AlSb/In0.5Al0.5As0.9375Sb0.0625 on Al0.75Ga0.25P(001) / ML-HSE06+SOC (remark: this method failed a lab check) / electron barrier from the first layer into the second: 0.23 eV